Estimates, from a fitted model

The ML-estimated average atomic volume shown by SrFeMn4Te7 is 26.7 Å³/atom.

The ML-estimated average atomic volume shown by Fe3KO6Zn is 12.82 Å³/atom.

The ML-estimated elastic constant C44 shown by Ta0.61W0.39 is 86 GPa.

The ML-estimated room-temperature thermal conductivity shown by BaHfTe3 is 0.245 W/(m K).